Estimated by a model fitted to DFT

According to ML-HSE06, B on Hf's site next to Ta on Hf's site in monoclinic HfO2 (P21/c) has a pair binding energy (B_Hf(-1) + Ta_Hf(+1) → B_Hf–Ta_Hf(0)) of 0.55 eV.